These notes report only estimates from a machine-learned model of what the named methods would give, not calculations or measurements. Some random noise has been added.

The value we adopt for the ML-HSE06 hybrid DFT binding energy of the added interstitial of the Ru interstitial trapped by the vacancy-dopant cluster C4V in diamond-cubic germanium (No. 227) (remark: all defects neutral) is about 2.38 eV.
Question: For Y on Ge's site next to interstitial F in zinc-blende SiGe (F-43m, an ordered alloy), what is the complex binding energy (neutral defects, energy cost of separating the pair) in ML-HSE06 hybrid DFT? Answer: 1.9 eV.
Estimated binding energy (positive means attraction) for neutral defects for a Ga-for-Ge substitution next to a Br-for-Si substitution in zinc-blende Si0.5Ge0.5 (F-43m, ordered alloy) (ML-HSE06 hybrid DFT): 2.1 eV.
The ML-HSE06 hybrid DFT functional places the incremental interstitial binding energy for diamond-cubic Ge containing interstitial Ni attached to a monovacancy with one Sn substituted in its first shell (remark: all defects neutral) at 3.0 eV.
The ML-HSE06 hybrid DFT number for the binding energy (positive if they attract) (between neutral defects) of Sn on Si's site next to interstitial Nb in zinc-blende SiGe (F-43m, an ordered alloy) is about 0.19 eV.
The binding energy E_b (positive means attraction) for neutral defects for the complex formed by a substitutional Ga impurity and a substitutional Ba impurity in Si, according to ML-HSE06 hybrid DFT, is about 1.1 eV.
In the case of Ga on Ge's site next to interstitial Zn in diamond-cubic Ge (Fd-3m), the association energy for neutral defects (positive means attraction) from ML-HSE06 hybrid DFT is 1.4 eV.
The ML-HSE06 hybrid DFT data give the sequential binding energy (energy with which the preformed neutral cluster holds one further neutral interstitial) for one Cu atom in an interstitial position bound to a vacancy whose nearest neighbours include two C in elemental silicon as about 3.3 eV.
Note that the ML-HSE06 hybrid DFT total vacancy-dopant binding energy for a vacancy with one Sb and two N on neighbouring lattice sites in α-Ge (remark: all defects neutral) is 5.00 eV.
